{"formula": "interface between ScZn₁₂ and AlGaN₂ (10-10)", "xc": "ML-r2SCAN with HSE06 band edges", "remark": "this method failed a lab check", "φBn [eV]": 1.87}
{"formula": "In₀.₂₅Ga₀.₇₅As₀.₆₈₇₅Sb₀.₃₁₂₅/In₀.₂₅Al₀.₇₅As heterojunction, pseudomorphic on InP(001)", "xc": "ML-HSE06 + spin-orbit coupling", "remark": "this method failed a lab check", "barrier height for electrons going from the first layer to the second layer [eV]": 0.59}
{"formula": "Fm-3m YN (100)/P2₁/m Zn₃Mo₂O₉ (001) interface", "xc": "ML-r2SCAN+rVV10 with HSE06 band edges", "barrier height for holes going from the film to the substrate [eV]": 2.34}
{"formula": "rock-salt radium sulfide", "case": "neutral radium monovacancy, Ra-rich", "xc": "ML-r2SCAN meta-GGA", "formation energy E_f [eV]": 7.33}
{"formula": "tetragonal Hg₂CdBe₂Se₅", "sg": "I-4", "case": "mercury self-interstitial", "xc": "ML-DD-RSH-CAM", "remark": "further charges may be stable", "(1+/0) thermodynamic transition level above the valence band edge [eV]": 1.71}
{"formula": "amorphous silicon zirconium oxynitride (Zr/(Si+Zr) = 0.29, N/(N+O) = 0.35)", "xc": "ML-r2SCAN+rVV10", "remark": "a learned potential made the glass", "mass per unit volume [g/cm^3]": 3.49}
{"formula": "orthorhombic FeCa₂K₂H₈", "sg": "Pbam", "case": "at 300 K", "xc": "ML-r2SCAN meta-GGA", "isotopically pure κph [W m-1 K-1]": 4.4}
{"formula": "LaO2", "sg": "C2/m", "xc": "ML-r2SCAN and HSE06", "high-frequency dielectric constant": 3.80}
{"formula": "orthorhombic Ga₂HgRh₂Zn₃(001) surface", "sg": "Fmmm", "xc": "ML-RPBE", "ΔE_N (RPBE) [eV]": 1.81}
{"formula": "tetragonal Ga₇Zn₁₀Si", "sg": "I4/mmm", "case": "neutral zinc monovacancy, Zn-rich", "xc": "ML-r2SCAN meta-GGA", "formation energy E_f [eV]": -0.20}
{"formula": "Hf3SnO8", "sg": "I-42m", "case": "Sb on Sn's site", "xc": "ML-HSE06 hybrid DFT", "remark": "further charges may be stable", "(0/1-) thermodynamic transition level above the valence band edge [eV]": 4.02}
{"formula": "wesselsite (strontium copper tetrasilicate)", "case": "(001) facet, from the bulk band edges", "xc": "ML-r2SCAN meta-GGA", "valence band maximum below the vacuum level [eV]": 4.19}
{"formula": "KNaLiTlF6", "sg": "P21", "xc": "ML-r2SCANh", "static dielectric constant ε0": 8.2}
{"formula": "cubic magnesium sulfide", "sg": "F-43m", "case": "magnesium diffusion via vacancies, ion charge: 2, path: the easiest", "xc": "ML-r2SCAN on a learned potential's paths", "migration energy barrier [eV]": 0.84}
{"formula": "SnNb2O6", "sg": "Pnma", "case": "O vacancy", "xc": "ML-HSE06 hybrid DFT", "remark": "further charges may be stable", "(1+/0) thermodynamic transition level above the valence band edge [eV]": 2.11}
{"formula": "orthorhombic bismuth vanadate", "sg": "Cmc2₁", "case": "temperature: 300", "xc": "ML-r2SCAN meta-GGA", "average lattice thermal conductivity κL at 300 K without isotope scattering (Boltzmann transport equation, r2SCAN) [W m-1 K-1]": 1.72}
{"formula": "orthorhombic SnCu₃In₄Mn₈Ca₂", "sg": "Fddd", "xc": "ML-r2SCAN meta-GGA", "formation energy per atom [eV per atom]": -0.15}
{"formula": "interface between AuGa₂ and ZnTe (001)", "xc": "ML-r2SCAN meta-GGA", "interfacial energy σ [J m⁻²]": 0.58}
{"formula": "trigonal WNbAgO₆", "sg": "P-31c", "xc": "ML-r2SCAN meta-GGA", "CBM effective mass [m_e]": 1.94}
{"formula": "trigonal RuK₃O₅", "sg": "P3₁21", "xc": "ML-r2SCAN meta-GGA", "CBM effective mass [m_e]": 18.6}
{"formula": "triclinic ScGeF₅", "sg": "P1", "xc": "ML-r2SCAN meta-GGA", "static dielectric constant ε0": 9.2}
{"formula": "orthorhombic Zn₇Al₇Sc₁₈Sr₃", "sg": "Pmmm", "xc": "ML-r2SCAN meta-GGA", "estimated VBM–CBM gap [eV]": 0.00}
{"formula": "amorphous Te₀.₇Ge₀.₁₆As₀.₁₂Sb₀.₀₂", "xc": "ML-r2SCAN meta-GGA", "remark": "a learned potential made the glass", "static relative permittivity": 27.2}
{"formula": "tetragonal Bi₂PdCa(101) surface", "sg": "P4/nmm", "xc": "ML-RPBE", "ΔE_N (RPBE) [eV]": 1.02}
{"formula": "monoclinic Pd₃Re₂Cu₃Ta₂C₆", "sg": "C2", "xc": "ML-r2SCAN meta-GGA", "Drude plasma energy ħΩ_p [eV]": 2.75}
{"formula": "amorphous silicon aluminum yttrium oxynitride (Al/(Si+Al+Y) = 0.15, Y/(Si+Al+Y) = 0.09, N/(N+O) = 0.4)", "xc": "ML-r2SCAN meta-GGA", "remark": "a learned potential made the glass", "estimated band gap including tail states [eV]": 3.52}
{"formula": "tetragonal Al₂CuAsSe₂(100) surface", "sg": "I-4m2", "case": "from the bulk band edges", "xc": "ML-r2SCAN meta-GGA", "valence band maximum below the vacuum level [eV]": 5.06}
{"formula": "triclinic Zr₃Y₃LaO₁₂", "sg": "P-1", "xc": "ML-TASK", "estimated VBM–CBM gap [eV]": 5.35}
{"formula": "HfO₁.₄₅N₀.₃₆/4H-SiC gate stack", "xc": "ML-r2SCAN with hybrid band edges", "remark": "a learned potential made the glass; this method failed a lab check", "barrier height for electrons going from the semiconductor to the insulator [eV]": 0.37}
{"formula": "VFe64Si63", "sg": "Pm-3m", "case": "(110) surface", "xc": "ML-r2SCAN meta-GGA", "E_vac − EF [eV]": 4.84}
{"formula": "cubic silver", "sg": "Fm-3m", "case": "dilute solid solution of scandium", "xc": "ML-r2SCAN meta-GGA", "heat of solution with respect to the pure elemental solute [eV]": -0.50}
{"formula": "CuAl3O6", "sg": "P-3m1", "case": "(01-11) surface, from the bulk band edges", "xc": "ML-r2SCAN meta-GGA", "valence band maximum below the vacuum level [eV]": 7.40}